Values estimated by a neural network for materials that may not exist (not calculations).

ML-DFT (r2SCAN) predicts that La4C3Sn (I4/mmm, tetragonal) has a R(633 nm) of 43.9 %.
ML-DFT (r2SCAN) gives Ba4Ge5Si2 (P2/m) a R(633 nm) of 43.8 %.
ML-DFT (r2SCAN) gives In3Pt5 (P4/mmm) a R(633 nm) of 60.0 %.
ML-DFT (r2SCAN) predicts that Bi2PtIn5 (I4/mmm, tetragonal) has a R(633 nm) of 75.2 %.
ML-DFT (r2SCAN) predicts that IrSr3B4 (C2/m, monoclinic) has a R(633 nm) of 35.0 %.
ML-DFT (r2SCAN) gives In5IrLa (P4/mmm, tetragonal) a R(633 nm) of 57.6 %.
ML-DFT (r2SCAN) gives PtMgBa2O6 (Fm-3m, cubic) a R(633 nm) of 14.7 %.
ML-DFT (r2SCAN) predicts that Al5AgHfCe (Imm2, orthorhombic) has a R(633 nm) of 56.4 %.
ML-DFT (r2SCAN) predicts that SrAs2Ga5 (Immm, orthorhombic) has a R(633 nm) of 56.3 %.
ML-DFT (r2SCAN) gives Al4Ag2Ba3 (C2/m, monoclinic) a R(633 nm) of 50.2 %.
ML-DFT (r2SCAN) gives ScHf2Ga9 (P4/mmm) a R(633 nm) of 60.1 %.
ML-DFT (r2SCAN) predicts that Pd4NiY5 (P4/mmm, tetragonal) has a R(633 nm) of 55.3 %.